Neural-network predictions (not calculations).

ML-r²SCAN gives SnGa₃Pd₄Y₂ (R3m, No. 160) a free-carrier plasma frequency of 4.6 eV. ML-r2SCAN+rVV10 with HSE06 band edges gives N incorporated on the S sublattice in SiSeS (Cmmm, No. 65) (remark: further charges may be stable) a (0/−) CTL above the VBM of 1.1 eV.